Estimates from a network trained on simulations for possibly hypothetical materials (not first-principles results)

## rubidium diuranate (Rb<sub>2</sub>U<sub>2</sub>O<sub>7</sub>) (space group P2<sub>1</sub>/c, No. 14)
ML-r²SCAN results
remark: without LO-TO splitting
highest zone-center phonon: 824 cm⁻¹

## ZrFe<sub>3</sub>O<sub>9</sub> (space group I4/mmm, No. 139)
ML-r²SCAN+U results
remark: without LO-TO splitting
highest zone-center phonon: 896 cm⁻¹

## AuTiF<sub>6</sub> (space group P-1, No. 2)
ML-r²SCAN+U results
remark: without LO-TO splitting
highest zone-center phonon: 646 cm⁻¹

## Pd5AgSb3 (space group P63/mcm)
ML-r²SCAN results
remark: without LO-TO splitting
highest zone-center phonon: 203 cm⁻¹

## Rb<sub>2</sub>Sr<sub>3</sub>Sc<sub>4</sub>WO<sub>13</sub> (space group R3, No. 146)
ML-HSE results
remark: without LO-TO splitting
highest zone-center phonon: 799 cm⁻¹

## Ca<sub>3</sub>TiO<sub>5</sub> (space group I4/mcm, No. 140)
ML-PBE0 results
remark: without LO-TO splitting
highest zone-center phonon: 861 cm⁻¹

## K<sub>3</sub>OBr (space group Pnma, No. 62)
ML-r²SCAN+rVV10 results
remark: without LO-TO splitting
highest zone-center phonon: 328 cm⁻¹

## LaZn<sub>3</sub>P<sub>3</sub> (space group P6<sub>3</sub>/mmc, No. 194)
ML-HSE results
remark: without LO-TO splitting
highest zone-center phonon: 358 cm⁻¹

## Sc<sub>4</sub>GaAlN<sub>2</sub> (space group P-6m2, No. 187)
ML-r²SCAN results
remark: without LO-TO splitting
highest zone-center phonon: 518 cm⁻¹

## MgTa8Ni3O24 (space group R-3c)
ML-r²SCANh results
remark: without LO-TO splitting
highest zone-center phonon: 929 cm⁻¹

## sodium tungstate (Na<sub>2</sub>WO<sub>4</sub>) (space group C2/m, No. 12)
ML-r²SCAN results
remark: without LO-TO splitting
highest zone-center phonon: 951 cm⁻¹

## Ag<sub>3</sub>TaTe<sub>4</sub> (space group P-43m, No. 215)
ML-r²SCAN+rVV10 results
remark: without LO-TO splitting
highest zone-center phonon: 201 cm⁻¹

## K<sub>2</sub>Ra<sub>2</sub>BaO<sub>4</sub> (space group P4<sub>1</sub>2<sub>1</sub>2, No. 92)
ML-r²SCAN results
remark: without LO-TO splitting
highest zone-center phonon: 411 cm⁻¹

## Na<sub>5</sub>TaWS<sub>8</sub> (space group P-4, No. 81)
ML-r²SCAN results
remark: without LO-TO splitting
highest zone-center phonon: 462 cm⁻¹

## barium molybdate (BaMoO<sub>4</sub>) (space group P2<sub>1</sub>/c, No. 14)
ML-r²SCAN+U results
remark: without LO-TO splitting
highest zone-center phonon: 920 cm⁻¹

## TbNiSeO7H3 (space group Pnma)
ML-r²SCAN+U results
remark: without LO-TO splitting
highest zone-center phonon: 3775 cm⁻¹